Estimated by a model fitted to DFT

Calculations on Pm-3m CoAl(100) on P4/mmm MnPt(110) with ML-predicted r²SCAN+rVV10 yield a separation work of 4.81 J m-2. With ML-predicted r²SCAN+rVV10, we obtain for Pnma ZrGe(001) on I4/mmm MoSi2(110) a separation work of 2.73 J m-2. With ML-predicted r²SCAN+rVV10, we obtain for ScPd3(111) [Pm-3m] on a Co2MnGe(100) [Fm-3m] substrate a separation work of 3.86 J m-2. With ML-predicted r²SCAN+rVV10, we obtain for InAs(110) [F-43m] on a MgAl2C2(0001) [P-3m1] substrate a separation work of 0.76 J m-2. With ML-predicted r²SCAN+rVV10, we obtain for LuMg(100) [Pm-3m] on a SmRh(110) [Pm-3m] substrate a separation work of 2.68 J m-2. With ML-predicted r²SCAN+rVV10, we obtain for a film of Cu(001) on baddeleyite-structured ZrO2(111) (remark: this method failed a lab check: a work of adhesion's change between two substrates) an ideal work of separation (W_sep) of 1.04 J m-2. With ML-predicted r²SCAN+rVV10, we obtain for AgYTe2(001) [P-421m] on a ZrO2(100) [Pca21] substrate a separation work of 0.8 J m-2. Calculations on a film of Cd(0001) on LaScO3(100) with ML-predicted r²SCAN+rVV10 (remark: this method failed a lab check: a work of adhesion's change between two substrates) yield an ideal work of separation (W_sep) of 0.66 J m-2.